Neural-network predictions for possibly hypothetical materials (not simulated directly)

ML-DFT-r2SCAN run on YAsO4 (yttrium arsenate) [No. 15] finished: ε_elec from r2SCAN = 3.62
ML-r2SCAN+U and HSE06 run on MoNiO6Te [No. 102] finished: high-frequency relative permittivity = 5.95
ML-DFT-r2SCAN run on BiK2SbSe4 [No. 14] finished: high-frequency relative permittivity = 7.38
ML-r2SCANh run on Cd4Ge9Mg2O24 [No. 186] finished: high-frequency relative permittivity = 3.61
ML-DFT-HSE06 run on K2PtCl4 (potassium tetrachloroplatinate) [No. 14] finished: high-frequency relative permittivity = 2.77
ML-DFT-HSE06 run on Bi4SeSr13Te6 [No. 122] finished: high-frequency relative permittivity = 7.23
ML-DFT-r2SCAN run on Cl4LaO4Tb3 [No. 4] finished: high-frequency relative permittivity = 3.95
ML-DFT-r2SCAN run on Nd4Mg8TeP4Se7 [P3m1] finished: ε_elec from r2SCAN = 6.63